Machine-learning estimates, not calculations

Compound & Space group & System & Theory & Remark & Result \\
\hline
beta-Ga2O3 & C2/m & Sr on Ga's site next to a vacancy of Ga & estimated HSE06 hybrid DFT & shallow levels aren't counted & transition level above valence band (0/-1) 1.79 eV \\
monoclinic ordered Hf$_{0.5}$Zr$_{0.5}$O$_2$ & Pc, No. 7 & La–Na complex (La$_{Hf}$–Na$_{Hf}$), atomically ordered alloy & ML-estimated HSE06 hybrid DFT & - & binding energy (positive if they attract) (La_Hf(-1) + Na_Hf(0) → La_Hf–Na_Hf(-1)) 0.52 eV \\